## FrMn$_{2}$Be$_{2}$OF$_{9}$ [Pbam, orthorhombic]
ML-r2SCAN+U and HSE06 results
ε(0): 6.53

## AgBiN(AsN$_{4}$) [C2/c, monoclinic]
ML-r2SCAN+U results
effective mass of electrons: 0.68 m₀

## ZnMnIrO6 [P-31c]
ML-r2SCAN+U results
remark: without LO-TO splitting
top zone-centre optical mode: 718 cm-1

## P6/mmm ScB2(11-20) on P63mc AlN(10-10), fit 4
ML-r2SCAN+rVV10 with HSE06 band edges results
remark: this method failed a lab check
n-type barrier height: 2.30 eV

## film of BeAl$_{2}$O$_{4}$(010) [Pnma] on LiNbO$_{3}$(11$\bar{2}$0) [R3c]
ML-r2SCAN+rVV10 with HSE06 band edges results
valence band discontinuity ΔE$_{v}$ (positive if higher in BeAl$_{2}$O$_{4}$): 0.09 eV

## Y$_{2}$TmSb$_{3}$ [I4$_{1}$/amd, tetragonal]
ML-r2SCAN, quasi-harmonic to first order results
mean linear thermal expansion coefficient at room temperature from r2SCAN: 10.2 ×10⁻⁶ K⁻¹

## K3Cr11S18 [C2/m], (10-2) surface
ML-r²SCAN results
surface formation energy: 0.67 J/m2

## amorphous Ti0.6Ir0.4O2 on GaN
ML-r2SCAN with hybrid band edges results
remark: a learned potential made the glass; this method failed a lab check
conduction band offset (CBO, Ti$_{0.6}$Ir$_{0.4}$O$_{2}$ minus GaN): 0.70 eV

## HfTiNi2 [P4/mmm]
ML-r²SCAN results
shear elastic modulus: 40.0 GPa

## Cu$_{2}$NF [I4$_{1}$/amd, tetragonal], $\mathrm{N_{i}}$ defect
ML-HSE06 results
remark: further charges may be stable
(0/-1) charge transition level above the VBM: 1.33 eV

## junction between In$_{0.0625}$Ga$_{0.9375}$As$_{0.5}$P$_{0.5}$ and GaAs grown on GaAs(110)
ML-HSE06 + spin-orbit coupling results
remark: this method failed a lab check
conduction band discontinuity ΔE$_{c}$ (positive if higher in GaAs): -0.13 eV

## film of CdTe(111)B [F$\bar{4}$3m] on Ge(110) [Fd$\bar{3}$m], fit 3
ML-r2SCAN+rVV10 with HSE06 band edges results
valence band discontinuity ΔE$_{v}$ (positive if higher in CdTe): -0.96 eV